# Estimates from a network trained on simulations for materials that may not exist (not simulated directly)

We ran ML-r2SCAN on Rb2GdLaS4 [Pbam] and found that its volume per atom is 29 Å^3/atom.
We ran ML-r²SCAN+rVV10 on As₄Ba₅InRbTe [No. 5] (evaluated at temperature T = 300 K) and found that its phonon thermal diffusivity D_ph is 0.7 mm²/s.
We ran ML-r2SCAN on ordered Ba₀.₃₇₅Sr₂.₆₂₅Ge₂ [No. 127] and found that its ρ × λ (worst axis) is 254 ×10⁻¹⁶ Ω m².
We ran ML-r2SCAN on O₁₂Sc₆Te [No. 148] and found that its magnetic moment per atom is 0.00 Bohr magnetons per atom.
We ran ML-r2SCAN on GaN₂V₅ [No. 194] and found that its energy by which FM order is favored over the best competing order is -5 meV per magnetic atom.
When GaGePt₂ [No. 11] is calculated with ML-r2SCAN, the second-order elastic constant C12 is 135 GPa.
We ran ML-r2SCAN on Cr₂CsEuO₈ [No. 164] and found that its energy separation to the next valence band of the same spin is 0.00 eV.
We ran ML-r2SCAN on defect wurtzite C₂N₃H and found that its hole DOS mass m_dh is 1.9 m₀.